Properties predicted by machine learning for known or invented materials (not simulated directly):

At the ML-r²SCAN level, Ag1 Hg1 Zr2 [Fm-3m, cubic] shows a formation energy of -0.08 eV per atom. According to ML-r²SCAN+rVV10, As4 In2 Mg1 Sn1 [P2221, orthorhombic] has a formation energy of -0.37 eV per atom. According to ML-r²SCAN, Cu1 Li2 Nb6 O15 [R-3m, rhombohedral] has a formation energy of -2.60 eV per atom. At the ML-r²SCAN+rVV10 level, Cd2 S1 Se3 [P3m1, trigonal] shows a formation energy of -0.39 eV per atom. At the ML-r²SCAN level, HgBe4I10 [P21] shows a formation energy of -0.62 eV per atom. At the ML-r²SCAN level, Ca1 In1 Pt1 [Pnma, orthorhombic] shows a formation energy of -0.94 eV per atom. At the ML-r²SCAN level, Ir1 Rh1 Si1 [P-62m, hexagonal] shows a formation energy of -0.63 eV per atom. According to ML-r²SCAN, Ir9 Ni2 Pd1 Sb1 [P-1, triclinic] has a formation energy of 0.03 eV per atom.